Output of a DFT surrogate for possibly hypothetical materials (not calculations):

Calculations on BaZr0.75Hf0.25O3/AgTaO3 on K0.5Na0.5NbO3(001) with an ML model of a dielectric-dependent hybrid + SOC (remark: this method failed a lab check) yield a conduction-band edge of AgTaO3 above that of BaZr0.75Hf0.25O3 of -1.15 eV.

With an ML model of a dielectric-dependent hybrid + SOC, we obtain for NaSbO3/BiAl0.75Ga0.25O3 on SrHf0.25Ti0.75O3(001) (remark: this method failed a lab check) a conduction-band edge of BiAl0.75Ga0.25O3 above that of NaSbO3 of 1.15 eV.

Calculations on the β-In0.5Al1.5O3–β-Ga0.5Al1.5O3 heterointerface, coherently strained to (010)-oriented β-Ga2O3 with an ML model of a dielectric-dependent hybrid + SOC (remark: this method failed a lab check) yield a conduction-band edge of β-Al1.5Ga0.5O3 above that of β-Al1.5In0.5O3 of 0.66 eV.

Calculations on the La0.5Bi0.5Sc0.5Y0.5O3–SrHfO3 heterointerface, coherently strained to (001)-oriented Sr0.5Pb0.5HfO3 with an ML model of a dielectric-dependent hybrid + SOC (remark: this method failed a lab check) yield a conduction-band edge of SrHfO3 above that of La0.5Bi0.5Sc0.5Y0.5O3 of 1.36 eV.

Calculations on the β-Ga1.5In0.5O3–β-In0.5Al1.5O3 heterointerface, coherently strained to (−201)-oriented β-Al0.5Ga1.5O3 with an ML model of a dielectric-dependent hybrid + SOC (remark: this method failed a lab check) yield a conduction-band edge of β-Al1.5In0.5O3 above that of β-In0.5Ga1.5O3 of 1.17 eV.

With an ML model of a dielectric-dependent hybrid + SOC, we obtain for the NaTaO3–BaZrO3 heterointerface, coherently strained to (001)-oriented NaTaO3 (remark: this method failed a lab check) a conduction-band edge of BaZrO3 above that of NaTaO3 of 0.83 eV.

With an ML model of a dielectric-dependent hybrid + SOC, we obtain for the β-In0.25Al0.75GaO3–β-Ga0.5Al1.5O3 heterointerface, coherently strained to (010)-oriented β-In2O3 (remark: this method failed a lab check) a conduction-band edge of β-Al1.5Ga0.5O3 above that of β-Al0.75In0.25GaO3 of 0.71 eV.

With an ML model of a dielectric-dependent hybrid + SOC, we obtain for the La0.5Bi0.5Sc0.5In0.5O3–AgTaO3 heterointerface, coherently strained to (001)-oriented KTaO3 (remark: this method failed a lab check) a conduction-band edge of AgTaO3 above that of La0.5Bi0.5Sc0.5In0.5O3 of -0.99 eV.